Compound	Symmetry	Case	Functional	Remark	Result
interface of β-AlGaO3 with β-(Al0.75In0.25)2O3 (substrate: β-Y2O3(001))	-	-	an ML model of a dielectric-dependent hybrid + spin-orbit coupling	this method failed a lab check	electron barrier from β-AlGaO3 into β-Al1.5In0.5O3 0.0 eV
CsSmSiS4	P2_12_12_1	nitrogen dopant on a sulfur site (N_S)	ML-DD-RSH-CAM	further charges may be stable; 4f levels left out	(1+/0) defect level above the top of the valence band 1.5 eV
trigonal ZrS2 (0001) grown on cubic PbSe (111), coincidence cell 4	-	-	ML-r2SCAN+rVV10	this method failed a lab check	work of separation (WoS) 0.3 J m⁻²
(110)-oriented MgV2O6 surface	C2/c	from the bulk band edges	ML-HSE06	-	E_vac − E_VBM 9.9 eV
ML PdS2/ZrN (100) interface	-	-	ML-r2SCAN+rVV10	-	unrelaxed W_sep 2.8 J m⁻²
Cd2SnSiP4	I-4	Zn on Cd's site, in the growth that favours it most	ML-r2SCAN with HSE06 band edges	further charges may be stable	defect formation enthalpy with the Fermi energy at midgap 0.1 eV
Ir (111) on a MoB (110) substrate	-	-	ML-r2SCAN+rVV10	this method failed a lab check	interfacial cleavage energy 4.6 J m⁻²
(01-12)-oriented Al2(CN2)3 surface	R-3c	from the bulk band edges	ML-r²SCAN	-	E_vac − E_VBM 7.2 eV
Cs4La3Mg4GaTe12	Cc	-	ML-r²SCAN	-	clamped-ion permittivity ε_∞ computed with the r2SCAN functional 5.5
interface of PbSnO3 with La0.5Bi0.5ScO3 (substrate: Ba0.5Ca0.5Sn0.75Ti0.25O3(001))	-	-	an ML model of a dielectric-dependent hybrid + spin-orbit coupling	this method failed a lab check	electron barrier from PbSnO3 into La0.5Bi0.5ScO3 1.0 eV
Cr2Fe2Pd6Pt3Rh3	C2/m	-	ML-r²SCAN	-	plasma frequency ω_p 3.4 eV
a-Be0.9Ge0.1O0.86Pr0.1/ML MoSe2	-	-	ML-r2SCAN with hybrid band edges	a learned potential made the glass; this method failed a lab check; 4f levels left out	conduction-edge offset (barrier for electrons) 3.0 eV